Every entry in this file is a machine-learned estimate of what the listed functional would return, not a calculated or measured result. Some random noise has been added.

Here the work of adhesion (energy per area to part the interface into relaxed surfaces, leaving the impurity where the energy is lower) for NiAl(110) on N-terminated ε-Fe2N-structured Ta₂N(1̄21̄1) with an amount of carbon equivalent to 0.75 ML between them (remark: this method has passed no lab check, and failed one on pairs that react) is given by surrogate r²SCAN+rVV10 as 2.2 J/m^2.
In surrogate r2SCAN meta-GGA, the solute segregation energy (energy with the dopant at its preferred interface site less that with it in the semiconductor) associated with substitutional aluminum on the Si site at the interface of ZrCr₂ (relaxed from COD 1524738) on Si(001) (remark: an idealized interface) is about -1.3 eV.
Surrogate HSE06 hybrid DFT puts the overall cluster binding energy (all species neutral, positive when more stable than the fully separated parts) for the vacancy-dopant cluster NAl3V in diamond-cubic germanium at about 2.8 eV.
Surrogate r2SCAN meta-GGA predicts the segregation energy per dopant atom for one titanium atom in an interstitial position placed at the Hf₅Si₃-on-Ge(110) interface (remark: an idealized interface) to be -2.83 eV.
The value we adopt for the surrogate HSE06 hybrid DFT interstitial-to-cluster binding energy of Ge containing the manganese interstitial attached to a monovacancy with four S substituted in its first shell (remark: all defects neutral) is about 2.1 eV.
Entry for a complex of a palladium dopant on a silicon site and a titanium dopant on a silicon site (PdSi–TiSi) in beta-silicon nitride: surrogate HSE06 hybrid DFT binding energy (positive if they attract) (between neutral defects) = 1.30 eV.
